Estimated by a model fitted to DFT

{"formula": "polar orthorhombic HfO2", "case": "single I atom replacing O next to one N atom in place of a host O atom", "xc": "ML-predicted HSE06", "charge-neutral pair binding energy [eV]": 3.79}
{"formula": "3C-SiC", "sg": "F-43m", "case": "complex of B on the Si site and a N_i interstitial", "xc": "ML-HSE06", "pair binding energy at total charge +2 [eV]": 2.98}
{"formula": "θ-Al2O3", "case": "C_Al-V_Al pair with charge -2", "xc": "surrogate r2SCAN", "migration enthalpy [eV]": 3.44}